Rough figures, taken from calculations and perturbed at random

compound	symmetry	system	theory	remark	result
4H-SiC	-	P atom occupying a C site beside Be substituting for Si	approximate HSE06	-	neutral-state association energy 4.21 eV
monoclinic HfO2	-	Sc-on-Hf substitution and an interstitial F atom side by side	approximate HSE06	Sc_Hf–F_i(0) can rearrange into a lower defect; the host may rearrange around Sc_Hf–F_i(0); Sc_Hf–F_i can rearrange into a lower defect; the host may rearrange around Sc_Hf(+1); F_i(+1) can rearrange into a lower defect; F_i can rearrange into a lower defect	binding energy evaluated at the host's own trapped hole's level 0.31 eV
α-Al2O3	-	C on Al's site next to Ti on Al's site	approximate HSE06	C_Al–Ti_Al(-4) has rearranged away from the named sites; the host may rearrange around C_Al–Ti_Al(-4); the host may rearrange around C_Al(-3)	fixed-charge binding energy (q = -4) 1.16 eV
wurtzite GaN	P63mc	complex of Si substituting for Ga and a N_i interstitial	approximate HSE06	-	energy of the +2/+1 transition above the valence band top 0.92 eV
A-type La2O3	-	complex of Al replacing a La atom and an extra, interstitial O atom	approximate HSE06	the host may rearrange around Al_La–O_i(+2)	ε(+2/+1) above the valence band maximum 0.68 eV
Hf0.5Zr0.5O2 in hafnia's polar orthorhombic form, with Hf and Zr in alternate (001) planes	-	nearest-neighbour pair of H at an interstitial site and one H atom in an interstitial position	approximate HSE06	-	binding energy for E_F pinned at the conduction band's bottom 0.39 eV
wurtzite AlN	-	complex of substitutional S on the N site and Li occupying one Al site at nearest-neighbour separation	approximate HSE06	-	binding energy (positive if they attract) (Fermi level at mid-gap) 2.06 eV
bixbyite In2O3	-	W on the In site next to a V_In vacancy	approximate HSE06	-	binding energy (positive if they attract) (between neutral defects) 6.03 eV
zircon (ZrSiO4)	-	F at a site normally held by O and Y occupying one Zr site on neighbouring sites	approximate HSE06	-	neutral binding energy 5.88 eV
diamond cubic Si	Fd-3m	nearest-neighbour configuration of As on the Si sublattice and P occupying one Si site	approximate HSE06	-	thermodynamic +1/0 level above the valence band 0.72 eV
cuprite (Cu2O)	-	complex of a Zn atom occupying a Cu site and interstitial H	approximate HSE06	-	binding energy (positive if they attract) (Zn_Cu(0) + H_i(0) → Zn_Cu–H_i(0)) 1.16 eV
rutile SnO2	P42/mnm	Al on Sn's site next to Ga on Sn's site	approximate HSE06	-	energy gain upon Al_Sn(-1) + Ga_Sn(-1) → Al_Sn–Ga_Sn(-2) -0.22 eV